Estimates, from a fitted model

For each compound: ML-estimated thermal conductivity [W m⁻¹ K⁻¹]; ML-estimated formation enthalpy [eV/atom]
K2O4SiZn: 2.19 -2.5
Ge2O7Sc2 (space group C2/m): 7.8 -2.9
CsLi5Te3: 1.60 -1.2
Co2P2Zr: 20.9 -0.9
CoNiBO4 (space group Pnma): 5.1 -1.8
CuGdOSe: 2.04 -2.2
AgEuS2: 1.23 -1.4
Ca5Ge2As6: 1.67 -0.9
Ge4S3Se: 1.46 -0.34
In0.97Ga0.03Se: 5.4 -0.61
MnTe5Tl3V: 0.464 -0.36
Cr5Ge2: 6.9 -0.13
CaGe4O9: 2.99 -2.2
MgSiSb2: 10.3 -0.15
CoGeP (space group F-43m): 10.8 -0.34
CsTaAu2O6: 2.25 -1.5
AgCaYb: 33.1 -0.29
Bi8Rb2S13: 0.63 -0.49
Cd0.98Be0.02Te: 3.26 -0.49
Ti0.92V0.08O2: 4.71 -3.2
Zn0.97Fe0.03Se (space group F-43m): 8.7 -0.8
BaCaSi: 1.31 -0.50
Au9Mg2Sc: 34.3 -0.45
KNi3PO6: 3.36 -1.9